Estimated by a model fitted to DFT

- hexagonal MoP(10-10)/orthorhombic LaBO3(101) junction: ML-predicted r2SCAN+rVV10 (remark: this method failed a lab check: work of separation) ideal work of separation 0.66 J/m2